Learned estimates of DFT results for materials that may not exist (not simulated directly)

When Rb3BiO3(100) (I-43m) is calculated with ML-r²SCAN, the ionization potential is 3.31 eV. We ran ML-PBEsol on Ga4SiO8(20-1) (C2/m) and found that its ionization potential is 8.12 eV. When the (001) face of vanadyl molybdate (VMoO5) (P4/n) is calculated with ML-r²SCAN+U+rVV10, the ionization potential is 6.93 eV. When ZnBr2·2H2O(001) (Immm) is calculated with ML-r²SCAN+D4, the ionization potential is 7.01 eV. We ran ML-r²SCAN on ordered BeTe0.5Se0.5(112) (P-4m2) and found that its ionization potential is 5.80 eV. When BiMoO4Cl(010) (Pca21) is calculated with ML-r²SCAN, the ionization potential is 8.15 eV. We ran ML-r²SCAN on the (10-10) face of copper aluminum oxide (CuAlO2) (P63/mmc) and found that its ionization potential is 4.86 eV. We ran ML-r²SCAN on Hg2SnSe4(110) (I-4) and found that its ionization potential is 5.77 eV. When the (01-1) face of iron(III) niobate (FeNbO4) (P-1) is calculated with ML-r²SCAN+U+rVV10, the ionization potential is 7.16 eV. We ran ML-r²SCAN+rVV10 on the (100) face of TlO(OH) (Pnma) and found that its ionization potential is 7.16 eV. We ran ML-r²SCAN on the (010) surface of ZnBeGaNbN4 (Pc) and found that its ionization potential is 5.61 eV. When CsCuTe4(010) (P212121) is calculated with ML-r²SCAN+rVV10, the ionization potential is 3.89 eV. We ran ML-r²SCAN+U on ZnBi2O4(101) (Pnma) and found that its ionization potential is 5.11 eV. When Na2CaMo2O8(01-15) (R-3) is calculated with ML-r²SCAN, the ionization potential is 7.54 eV. When RaSmAgS3(130) (Cmcm) is calculated with ML-r²SCAN (remark: 4f levels left out), the ionization potential is 4.42 eV. When K6TlF12(0001) (R-3) is calculated with ML-r²SCAN, the ionization potential is 7.14 eV.